Surrogate-model predictions

| crystal | theory | remark | work of separation [J/m²] |
|---|---|---|---|
| monoclinic barium bismuthate (111) with a tetragonal CdZnTe2 (112) [zincblende (110)] overlayer | ML-estimated r²SCAN+rVV10 | - | 0.7 |
| hexagonal sodium phosphide (10-10) with a hexagonal Ti2AlN (0001) overlayer | ML-estimated r²SCAN+rVV10 | this method failed a lab check: work of separation | 1.5 |
| tetragonal yttrium pyrogermanate (001) with a cubic scandium nitride (100) overlayer | ML-estimated r²SCAN+rVV10 | - | 1.2 |
| R-3m Bi(01-12) on C2/m Pt3Si(10-1) | ML-estimated r²SCAN+rVV10 | - | 1.8 |
| cubic SmRh (110) with a cubic VIr3 (100) overlayer | ML-estimated r²SCAN+rVV10 | - | 4.2 |
| rhombohedral antimony triiodide (01-12) with a tetragonal molybdenum dioxide (100) overlayer | ML-estimated r²SCAN+rVV10 | this method failed a lab check: work of separation | 0.2 |
| tetragonal zirconia (001) with an orthorhombic Pd3Te2 (010) overlayer | ML-estimated r²SCAN+rVV10 | this method failed a lab check: work of separation | 0.7 |
| trigonal Co2AlSi2 (01-11) with a cubic ScPt3 (100) overlayer | ML-estimated r²SCAN+rVV10 | - | 4.4 |
| rhombohedral RbSmSe2 (10-14) with a rhombohedral RbTbSe2 (10-14) overlayer | ML-estimated r²SCAN+rVV10 | - | 1 |
| potassium (110) bonded to barium fluoride (111) | ML-estimated r²SCAN+rVV10 | this method failed a lab check: a work of adhesion's change between two substrates | 0.3 |
| Fd-3m Mg2GeO4(110) on F-43m TiCoSb(110) | ML-estimated r²SCAN+rVV10 | - | 2.3 |
| I41/amd YSi2(001) on Cmcm YSi(111) | ML-estimated r²SCAN+rVV10 | - | 2 |